Estimates for ideal, clean interfaces

ML-estimated r2SCAN+rVV10 gives Al(001) in contact with polar orthorhombic hafnia-structured HfO2(210) (remark: this method failed a lab check: a work of adhesion's change between two substrates) a reversible work per unit area to separate the interface into two free surfaces of 1.31 J m-2.
ML-estimated r2SCAN+rVV10 predicts that MgGeN2(010) on Cu2ZnSnS4(001) has a work per unit area to separate the interface into two free surfaces of 1.36 J m-2.